Calculated results with some random noise added

## HfO2, interstitial Fe atom in the 0 charge state, polar orthorhombic, unpaired electrons: 2
approximate HSE06 results
kinetic barrier to long-range diffusion (along [0 0 1]): 1.67 eV